Neural-network predictions for real and hypothetical materials (not calculations).

| formula | functional | remark | predicted band gap energy by the Tauc method [eV] |
|---|---|---|---|
| amorphous (SiO2)0.942(Ta2O5)0.058 | ML-r2SCAN with HSE06's shift | a learned potential made the glass; this method failed a lab check | 5.92 |